Within ML-HSE, a (010) slab of orthorhombic NaAuS5 (space group Ibam) (from the bulk band edges) is found to have a VBM depth below vacuum of 6.17 eV. A (010) slab of monoclinic Cr2GeO4 (space group C2/c) (from the bulk band edges) was studied in ML-HSE, where its VBM depth below vacuum equals 5.72 eV. Within ML-r²SCAN, a (100) slab of monoclinic Bi3Al5S12 (space group C2/m) (from the bulk band edges) is found to have a VBM depth below vacuum of 6.31 eV. The (011) surface of C5H10Br2O2 (space group P21/c) (from the bulk band edges) was studied in ML-r²SCAN, where its VBM depth below vacuum equals 6.22 eV. A (10-2) slab of monoclinic Ge3F8 (space group P21/c) (from the bulk band edges) was studied in ML-HSE, where its VBM depth below vacuum equals 8.64 eV. The (001) surface of BiMn2O5 (space group Pbam) (from the bulk band edges) was studied in ML-r²SCAN+U, where its VBM depth below vacuum equals 5.38 eV. A (10-11) slab of rhombohedral Sr6IrO12 (space group R-3) (from the bulk band edges) was studied in ML-HSE, where its VBM depth below vacuum equals 5.50 eV. Within ML-r²SCAN, the (100) surface of Na2PdCl4 (space group P4/ncc) (from the bulk band edges) is found to have a VBM depth below vacuum of 5.66 eV. The (0001) surface of Bi2MgO6 (space group P-31m) (from the bulk band edges) was studied in ML-HSE, where its VBM depth below vacuum equals 9.29 eV. The (130) surface of KBiWMoO8 (space group C2) (from the bulk band edges) was studied in ML-r²SCAN, where its VBM depth below vacuum equals 7.52 eV. A (10-11) slab of rhombohedral SiVO3 (space group R-3) (from the bulk band edges) was studied in ML-r²SCAN+U, where its VBM depth below vacuum equals 4.47 eV. Within ML-HSE, a (10-12) slab of hexagonal WMo3Se2S6 (space group P-6m2) (from the bulk band edges) is found to have a VBM depth below vacuum of 5.35 eV. Within ML-HSE, a (100) slab of orthorhombic Li3CuS2 (space group Ibam) (from the bulk band edges) is found to have a VBM depth below vacuum of 4.74 eV. Within ML-r²SCAN, a (102) slab of tetragonal SmMnAsO (space group P4/nmm) (from the bulk band edges) (remark: 4f levels left out) is found to have a VBM depth below vacuum of 3.99 eV. A (10-14) slab of rhombohedral CrSiSe3 (space group R-3) (from the bulk band edges) was studied in ML-HSE, where its VBM depth below vacuum equals 6.20 eV. A (0001) slab of trigonal Cs3Na3CaBr8 (space group P-3c1) (from the bulk band edges) was studied in ML-r²SCAN+rVV10, where its VBM depth below vacuum equals 5.93 eV. A (0001) slab of hexagonal KCr3P6N5 (space group P63/mmc) (from the bulk band edges) was studied in ML-r²SCAN, where its VBM depth below vacuum equals 2.18 eV. Within ML-r²SCAN+U, a (010) slab of monoclinic Ni2WO4 (space group C2/c) (from the bulk band edges) is found to have a VBM depth below vacuum of 5.22 eV. Within ML-r²SCAN, the (101) surface of BaMgSbF (space group P4/nmm) (from the bulk band edges) is found to have a VBM depth below vacuum of 3.78 eV. Within ML-r²SCAN+rVV10, a (01-1) slab of triclinic C13H13AgN2O2S (space group P-1) (from the bulk band edges) is found to have a VBM depth below vacuum of 5.29 eV. Within ML-r²SCAN, a (101) slab of orthorhombic LiClO4 (lithium perchlorate) (space group Pnma) (from the bulk band edges) is found to have a VBM depth below vacuum of 8.43 eV. Within ML-HSE, a (010) slab of orthorhombic Sr4Sn2Se9 (space group Pbam) (from the bulk band edges) is found to have a VBM depth below vacuum of 4.49 eV. Within ML-HSE, a (110) slab of orthorhombic RbLi2FeO3 (space group Pnma) (from the bulk band edges) is found to have a VBM depth below vacuum of 4.84 eV. A (001) slab of orthorhombic Ni2SiO5 (space group Imm2) (from the bulk band edges) was studied in ML-HSE, where its VBM depth below vacuum equals 8.33 eV.